Compound; Symmetry; Functional; Result
HfNAt; Pmmn; ML-r2SCAN; electronic part of the relative permittivity at the r²SCAN level 6.36
HgAlGaSe2S2; C2; ML-r2SCAN; electronic part of the relative permittivity at the r²SCAN level 6.22
Bi2(CO3)3; P31; ML-r2SCAN; electronic part of the relative permittivity at the r²SCAN level 3.65
Ti₃V₅Bi₄O₁₉; P2₁; ML-r²SCAN+U and HSE06; ε_inf 6.72
AgCuZrSe₃; Cmcm; ML-r2SCAN; ε_inf 13.6
KSr₂SbO; P4/mmm; ML-r2SCAN; electronic part of the relative permittivity at the r²SCAN level 6.43
KTa3O8; C2/c; ML-r2SCAN; ε_inf 4.34
BiO₄; P4̄3n; ML-r2SCAN; electronic part of the relative permittivity at the r²SCAN level 4.56
Cu₄SnO₄; P4₂/nmc; ML-r2SCAN; electronic part of the relative permittivity at the r²SCAN level 6.86
SrCoO₂; Pca2₁; ML-r2SCAN; ε_inf 4.41
Si₁₅Sn₂Ge₂Te₂Ir₂; Cm; ML-r2SCAN; electronic part of the relative permittivity at the r²SCAN level 16.1
beta-zinc tetraborate; -; ML-HSE06; ε_inf 3.04
Sm₂SiO₄Te; P2₁; ML-r2SCAN; ε_inf 5.23
Y₂ZrMnO₆; P1; ML-HSE06; ε_inf 4.03
Ag3VSe4; I-42m; ML-HSE06; ε_inf 8.6
CrP₄Pd₂BrO₁₅; Pmmn; ML-HSE06; ε_inf 3.82
cubic zirconium vanadate; Pa3̄; ML-r²SCAN+U; ε_inf 3.80
Y₂Sn₃Bi₄Te₁₂; C2/m; ML-r2SCAN; electronic part of the relative permittivity at the r²SCAN level 19.6
Ba₂GeZrO₆; Fm3̄m; ML-HSE06; ε_inf 4.24
K₂Cr₃Sn₄Si₃O₂₄; C2; ML-r2SCAN; ε_inf 3.34
double perovskite NaBa₂IO₆; -; ML-HSE06; ε_inf 3.30
BVO (BiVO₄); Cmce; ML-PBEsol+U; ε_inf 5.74
BaTl2RhAu2F17; P21; ML-r2SCAN; ε_inf 3.15
SrAg₂SnS₄; I222; ML-r2SCAN; electronic part of the relative permittivity at the r²SCAN level 6.27